Properties predicted by machine learning for materials that may not exist

a-Zr₀.₇₂Ti₀.₁₄La₀.₀₇Hf₀.₀₇O₁.₉₆₅ / ML-r2SCAN (remark: a learned potential made the glass) / DC dielectric constant: 24.2
a-Al₀.₅₆Ta₀.₄₄O₁.₉₄ / ML-r2SCAN (remark: a learned potential made the glass) / DC dielectric constant: 12.1
a-Bi₀.₂₅Sn₀.₀₃Se₀.₁₃S₀.₅₉ / ML-r2SCAN (remark: a learned potential made the glass) / DC dielectric constant: 17.4
a-Ga₀.₁₆Sb₀.₂₉Te₀.₅₅ / ML-r2SCAN (remark: a learned potential made the glass) / DC dielectric constant: 31.6
glassy 31.9Ga2O3-55.1GeO2-13Al2O3 (mol%) / ML-r2SCAN (remark: a learned potential made the glass) / DC dielectric constant: 9.5
a-Si₀.₉₄Lu₀.₀₆O₁.₉₇ / ML-r2SCAN (remark: a learned potential made the glass) / DC dielectric constant: 4.25
a-TaHfOxNy (Ta:Hf = 59:41, O:N = 88:12) / ML-r2SCAN (remark: a learned potential made the glass) / DC dielectric constant: 20.6
amorphous Te78Nb22 oxide / ML-r2SCAN (remark: a learned potential made the glass) / DC dielectric constant: 26.1
a-MgHfLaAlOxNy (Mg:Hf:La:Al = 35:32:19:14, O:N = 92:8) / ML-r2SCAN (remark: a learned potential made the glass) / DC dielectric constant: 16.8
a-Nb₀.₄₉Hf₀.₄Sn₀.₁₁O₂.₂₄₅ / ML-r2SCAN (remark: a learned potential made the glass) / DC dielectric constant: 19.3
a-B₀.₅₁Ba₀.₂₆Ti₀.₂₃O₁.₄₈₅ / ML-r2SCAN (remark: a learned potential made the glass) / DC dielectric constant: 10.6
a-Zn₀.₆₄Zr₀.₂₉La₀.₀₇O₁.₃₂₅ / ML-r2SCAN (remark: a learned potential made the glass) / DC dielectric constant: 18.0
a-Hf₀.₅₃Al₀.₄Ti₀.₀₇O₁.₈ / ML-r2SCAN (remark: a learned potential made the glass) / DC dielectric constant: 15.5
a-Zr₀.₇Al₀.₂₅Ga₀.₀₅O₁.₈₅ / ML-r2SCAN (remark: a learned potential made the glass) / DC dielectric constant: 19.6
a-In₀.₇₃Ga₀.₂₄Zn₀.₀₃O₁.₄₉ / ML-r2SCAN (remark: a learned potential made the glass) / DC dielectric constant: 15.2
a-BBaOxNy (B:Ba = 77:23, O:N = 44:56) / ML-r2SCAN (remark: a learned potential made the glass) / DC dielectric constant: 8.3